formula  symmetry  case  method  remark  result
HgMg2SeS2  P21  -  ML-HSE06  -  predicted band gap 2.65 eV
AgBi3O2(PO4)2  P1  N on O's site  ML-r2SCAN with HSE06 band edges  further charges may be stable  transition level above valence band (0/-1) 1.11 eV